Estimates, from a fitted model

# ML-estimated thermal conductivity [W/(m K)]; ML-estimated Debye temperature [kelvin]; ML-estimated energy of formation [eV/atom]; ML-estimated incompressibility [GPa]; ML-estimated Young's modulus [GPa]
Sc0.5Yb1.5Ge2O7, 3.45 462 -2.86 151 175
PtMnBi, 13.8 171 -0.34 93 72
calcium strontium fluoride Ca0.94Sr0.06F2, 6.1 493 -4.24 82 103
barium cadmium molybdenum oxide BaCdMo2O6, 7.5 431 -2.18 160 180
Mn-Ga compound MnGa2 [P6222], 10.8 367 -0.17 80 145
niobium palladium sulfide Nb2PdS6, 13.0 269 -0.90 51 63
zinc bismuth chloride ZnBiCl2, 0.90 149 -0.97 26.6 26.6
KIF4, 0.81 180 -2.00 18.3 22.2
Ca-Mn-Co-Bi compound CaMn0.85Co0.15Bi2, 9.4 172 -0.48 41.0 58
Sn2As2S6, 1.52 214 -0.36 22.2 34.9
Li3CeBi3S3O5, 1.45 263 -1.75 60 77
iron cobalt oxide Fe0.2Co1.8O3, 9.6 553 -1.30 210 221
lithium tin hydride LiSn2H5, 3.25 242 0.06 15.9 26.9
FeGe2HO6 [P-1], 5.1 461 -1.72 86 113
CrNaGe2Sb6 [Pm-3m], 3.52 186 -0.12 43.3 46.3
TbSi3B4, 32.8 637 -0.37 150 241
SiCrS3, 2.78 337 -0.86 40.4 61
Nb2Ru12P7, 7.2 395 -0.61 242 270
TlSbO2, 2.03 181 -1.19 26.8 37.7
magnesium oxide Mg2O, 59 621 -1.95 85 122
zinc iron antimonide ZnFe4Sb12, 1.79 298 -0.09 94 132
Zn3Se2S, 7.3 291 -0.93 70 81
Al2Cu0.09O2.91 [C2/m], 12.3 872 -3.37 208 295
Sr2Ge0.1Sn0.9, 0.71 197 -0.65 28.1 38.4